Estimated by a model fitted to DFT

{"compound": "BN", "space_group": "P63/mmc", "system": "Sr interstitial in the +2 charge state, hexagonal", "method": "estimated r2SCAN", "migration barrier [eV]": 0.48}
{"compound": "Ga2O3", "space_group": "C2/m", "system": "migration of interstitial W, β-phase, charge +4", "method": "estimated r2SCAN", "migration barrier [eV]": 1.31}
{"compound": "monoclinic HfO2", "space_group": "P21/c", "system": "1NN complex of a single N atom replacing O with one Cu atom in place of a host Hf atom", "method": "estimated HSE06", "remark": "shallow levels aren't counted", "thermodynamic +2/+1 level above the valence band [eV]": 1.8}
{"compound": "4H-SiC", "system": "Zr substituting Si and migrating via a Si vacancy [-1]", "method": "surrogate r2SCAN", "migration energy [eV]": 3.97}
{"compound": "InGaAs2", "space_group": "P-4m2", "system": "Au migration by the interstitial mechanism, ordered zinc-blende, charge -1", "method": "estimated HSE06", "long-range migration barrier [eV]": 0.56}
{"compound": "Ge", "space_group": "Fd-3m", "system": "vacancy-mediated Ni diffusion, diamond-cubic, on Ge's site, paired with a vacancy of Ge, charge 0", "method": "estimated r2SCAN", "energy barrier for diffusion (excluding formation) [eV]": 0.98}
{"compound": "tetragonal ZrO2", "system": "+3 state of interstitially diffusing Cr", "method": "surrogate HSE06", "diffusion barrier [eV]": 2.4}
{"compound": "zinc-blende GaSb", "space_group": "F-43m", "system": "nearest-neighbour pair of a single F interstitial and I at a site normally held by Sb", "method": "ML-estimated HSE06", "binding energy of the pair in charge state +1 [eV]": 0.71}